Estimated by a model fitted to DFT

Q: What does ML-predicted hybrid DFT (HSE06) give for La on Zn's site next to a vacancy of O in wurtzite ZnO (P63mc) (remark: shallow levels aren't counted)?
A: The transition level above valence band (+3/+1) is 1.12 eV.

Task: estimate the ML-predicted hybrid DFT (HSE06) result for Sc on Al's site next to a vacancy of Al in alpha-Al2O3 (R-3c) (remark: shallow levels aren't counted).
Answer: transition level above valence band (-1/-2) 1.81 eV

Task: estimate the surrogate hybrid DFT (HSE06) result for a Mn–F defect pair (Mn_i–F_i) in baddeleyite-type HfO2 (remark: shallow levels aren't counted).
Answer: transition level above valence band (+1/0) 2.99 eV

Q: What does ML-predicted hybrid DFT (HSE06) give for interstitial Li next to interstitial vanadium (V, which isn't a vacancy) in cubic Y2O3 (Ia-3) (remark: shallow levels aren't counted)?
A: The transition level above valence band (+1/0) is 4.8 eV.

Task: estimate the ML-hybrid DFT (HSE06) result for a K–Au defect pair (K_i–Au_Ge) in zinc-blende Si0.5Ge0.5 (ordered alloy) (remark: shallow levels aren't counted).
Answer: transition level above valence band (0/-1) 0.66 eV

Task: estimate the surrogate hybrid DFT (HSE06) result for F on O's site next to interstitial N in rutile TiO2 (P42/mnm) (remark: shallow levels aren't counted).
Answer: transition level above valence band (0/-1) 3.04 eV

Q: What does ML-hybrid DFT (HSE06) give for a Cd–Ag defect pair (Cd_Si–Ag_Si) in diamond cubic Si (Fd-3m) (remark: shallow levels aren't counted)?
A: The transition level above valence band (-1/-2) is 1.11 eV.

Task: estimate the estimated hybrid DFT (HSE06) result for a Se–Se defect pair (Se_Si–Se_C) in 4H-SiC (P6_3mc) (remark: shallow levels aren't counted).
Answer: transition level above valence band (+2/+1) 2.21 eV